Estimates, from a fitted model

compound | ML-estimated average atomic volume [Å³ per atom]
La₇As₂: 31.7
CrAg₂Br₆: 26.9
SrGeN₂: 14.65
Cs₄SeSBr₆: 39.5
C₆SeCl₅: 18.81
Ru₀.₉₈Zn₀.₀₂: 13.62
Ho₅Ni₄Ge₁₀: 17.78
BaSr₂Zr₂IrO₉: 13.69
SiH₆Au₂C₆N₄: 13.66
P-1 Sm12PdH16C0.01Cl4N1.99O6: 14.30
Nb₂HgO₆: 12.49
Cs2LiRu3S12F3: 22.6
Pb₂AuFO₃ (P6₃/m, hexagonal): 17.13
As₀.₂P₀.₈: 20.0
GaSCl₇: 28.5
Cs₂AgBiBr₂.₁₂I₃.₈₈: 40.7
Ta2SiO7: 12.79
NdB2Pt3: 14.30
Zn₀.₇Hg₀.₃Te: 29.4
Fe₄SO₄F₁₀: 12.62
Fe₃N₃O₂: 10.75
Rb3CsEr2Te5: 41.0
In₂H₁₆C₆S₅N₂: 12.48
SrGaSbO₅: 13.30